Nb2Pd3Se8 (Pbam), W on Nb's site by ML-DD-RSH-CAM (remark: further charges may be stable) => (+/0) level relative to the valence band maximum 0.9 eV
RuMoTe₂Se₂ (P6̄m2, hexagonal), hydrogen at an interstitial site by ML-r2SCAN+rVV10 with HSE06 band edges (remark: further charges may be stable) => (+/0) level relative to the valence band maximum 0.9 eV
Cu2CaGeSe2S2 (Fmm2), Ce on Ca's site by ML-r2SCAN with HSE06 band edges (remark: further charges may be stable) => (+/0) level relative to the valence band maximum 1.6 eV
Mg₃OSe₂ (Cc, monoclinic), interstitial selenium by ML-r2SCAN+rVV10 with HSE06 band edges (remark: further charges may be stable) => (+/0) level relative to the valence band maximum 0.8 eV
AgInSe₂ (I4̄2d, tetragonal), indium-site bismuth by ML-DD-RSH-CAM (remark: further charges may be stable) => (+/0) level relative to the valence band maximum 0.6 eV
Zn₂Ge₂SbP₃ (C2, monoclinic), phosphorus-site silicon by ML-r2SCAN with HSE06 band edges (remark: further charges may be stable) => (+/0) level relative to the valence band maximum 0.0 eV
Bi₂Se₃ (P3̄c1, trigonal), bismuth-site titanium by ML-HSE06 (remark: further charges may be stable) => (+/0) level relative to the valence band maximum 0.6 eV
SnNbF₆ (I4/mmm, tetragonal), fluorine vacancy by ML-HSE06 (remark: further charges may be stable) => (+/0) level relative to the valence band maximum 1.2 eV
Sn₄CdGe₂S₇ (Cc, monoclinic), germanium vacancy by ML-r2SCAN with HSE06 band edges (remark: further charges may be stable) => (+/0) level relative to the valence band maximum 0.1 eV
ScPdSb (F-43m), Te on Sb's site by ML-HSE06 (remark: further charges may be stable) => (+/0) level relative to the valence band maximum 0.4 eV
LiCuO (I4/mmm), O vacancy by ML-HSE06 (remark: further charges may be stable) => (+/0) level relative to the valence band maximum 0.2 eV
CuPbO₂ (R3̄m, rhombohedral), antisite lead on the copper sublattice by ML-r2SCAN with HSE06 band edges (remark: further charges may be stable) => (+/0) level relative to the valence band maximum 1.6 eV
Cd5SeS4 (R3m), Y on Cd's site by ML-r2SCAN+rVV10 with HSE06 band edges (remark: further charges may be stable) => (+/0) level relative to the valence band maximum 1.7 eV
CuInGaO₄ (R3m, rhombohedral), gallium-site silicon by ML-HSE06 (remark: further charges may be stable) => (+/0) level relative to the valence band maximum 1.8 eV
InGa₇N₈ (Cm, monoclinic), gallium-site silicon by ML-HSE06 (remark: further charges may be stable) => (+/0) level relative to the valence band maximum 2.7 eV
RaAu2O4 (I41/a), N on O's site by ML-r2SCAN with HSE06 band edges (remark: further charges may be stable) => (+/0) level relative to the valence band maximum 0.4 eV
Zn₂MoO₄(TeO₃) (P2₁, monoclinic), zinc-site aluminum by ML-r2SCAN with HSE06 band edges (remark: further charges may be stable) => (+/0) level relative to the valence band maximum 3.8 eV
Be₃MgS₄ (I4̄2m, tetragonal), rhodium at an interstitial site by ML-HSE06 (remark: further charges may be stable) => (+/0) level relative to the valence band maximum 1.6 eV
RaHfN₂ (Cmce, orthorhombic), nitrogen vacancy by ML-HSE06 (remark: further charges may be stable) => (+/0) level relative to the valence band maximum 2.5 eV
IrN₃F₃ (P2₁2₁2₁, orthorhombic), nitrogen-site copper by ML-r2SCAN+rVV10 with HSE06 band edges (remark: further charges may be stable) => (+/0) level relative to the valence band maximum 0.9 eV
Li₃GeBO₅ (Pna2₁, orthorhombic), oxygen vacancy by ML-HSE06 (remark: further charges may be stable) => (+/0) level relative to the valence band maximum 2.8 eV
Mg2TiO4 (C2), interstitial Ti by ML-r2SCAN with HSE06 band edges (remark: further charges may be stable) => (+/0) level relative to the valence band maximum 4.4 eV
MgMoF8 (P-3), interstitial Mo by ML-HSE06 (remark: further charges may be stable) => (+/0) level relative to the valence band maximum 4.4 eV
MgZn₃O₄ (Cm, monoclinic), zinc-site gadolinium by ML-HSE06 (remark: further charges may be stable; 4f levels left out) => (+/0) level relative to the valence band maximum 3.1 eV